Estimates from a network trained on simulations for possibly hypothetical materials (not calculations)

According to ML-HSE06, substitutional P on the S site in lithium orthothioborate [Pnma] (remark: further charges may be stable) has a transition level above valence band (0/-1) of 2.1 eV.
At the ML-r²SCAN+rVV10 level, AgC$_5$Cs$_2$MgN$_5$S$_5$ [Pmn2$_1$] shows a bulk modulus of 16 GPa.
According to ML-r²SCAN on a learned potential's paths, Al migration by the interstitial mechanism in Sc6Rh7Al16 [Fm-3m] (path: the easiest) has a migration barrier of 2.0 eV.
According to ML-r2SCAN, the Ca$_4$Fe$_4$La$_8$Sm$_3$Y(0 0 1) surface [I4/m] has a work function of 2.7 eV.
At the ML-HSE06 level, YTa3O8 [Cm] shows a predicted band gap of 0.9 eV.
At the ML-r2SCAN level, F$_9$Ga$_2$In [Cm] shows a mean lattice thermal conductivity with one isotope of each element at 300 K by the Boltzmann equation in r2SCAN of 3.2 W/(m K).
At the ML-r2SCAN level, Al$_7$CaZn$_3$Zr$_2$ [P4/mmm] shows a shear modulus of 66 GPa.
According to ML-HSE06, O vacancy in Cu2BeO2 [I4/mmm] (remark: further charges may be stable) has a transition level above valence band (+1/0) of 0.4 eV.
According to ML-r²SCAN+rVV10 with HSE06 band edges, the Mo$_2$C(101)/InAs(110) interface (remark: this method failed a lab check) has an electron barrier of -0.3 eV.
According to ML-r²SCAN+rVV10, fluorobenzoic acid [P2$_1$/c] has a hole mass of 7 m_e.
At the ML-r2SCAN level, AgBIrSc$_2$ [P4/mmm] shows a shear modulus of 62 GPa.
According to ML-r²SCAN+D3, Te-Ge glass (12 at.% Ge, balance Te) (remark: a learned potential made the glass) has a formation energy of 0.1 eV/atom.
According to ML-r²SCAN+rVV10 with HSE06 band edges, CoAl$_2$O$_4$(111) on a MoO$_3$(100) substrate has a valence offset (film less substrate) of 1.8 eV.
At the ML-r²SCAN+rVV10 with HSE06 band edges level, the CoSi$_2$(111)/CaS(100) interface (remark: this method failed a lab check) shows an electron barrier of 1.3 eV.
According to ML-r²SCAN with HSE06 band edges, HfN on top of H-terminated diamond(001) (remark: this method failed a lab check) has an electron barrier of 4.4 eV.
At the ML-r²SCAN, quasi-harmonic to first order level, LaCuW2O8 [P-1] shows a mean linear thermal expansion at 300 K by r2SCAN of 5 10⁻⁶/K.
According to ML-r²SCAN+rVV10 with HSE06 band edges, the Ru(0001)/HfSiO$_4$(100) interface has an electron barrier of 2.9 eV.
According to ML-r²SCAN+rVV10, the Ti$_3$AlC(100)/SrHg(100) interface (remark: this method failed a lab check) has a work of separation of 2.0 J/m².
According to ML-r²SCAN+rVV10 with HSE06 band edges, WO$_3$(001) on a NaYS$_2$(10-14) substrate has a valence offset (film less substrate) of -2.1 eV.
According to ML-r2SCAN, ZrRu$_2$ on top of Si(110), with segregated Pt has an interface energy of -0.6 J/m².
According to ML-r²SCAN+rVV10 with HSE06 band edges, Fm-3m NiSi2(110) on Pna21 MgSiN2(010) (remark: this method failed a lab check) has an electron barrier of 2.6 eV.
At the ML-r²SCAN on a learned potential's paths level, Ca vacancy hopping in CaP$_4$ [P2$_1$/c] (ion charge: 2, path: the easiest) shows a migration barrier of 1.3 eV.
At the ML-r2SCAN level, ordered Cs$_{0.5}$Rb$_{0.5}$BaPO$_4$ [P-1] shows a mean electron mass of 0.5 m_e.
At the ML-r²SCAN+rVV10 level, the bismuth diselenide(1 0 -3) surface [C2/m] (from the bulk band edges) shows an ionization energy of 5.3 eV.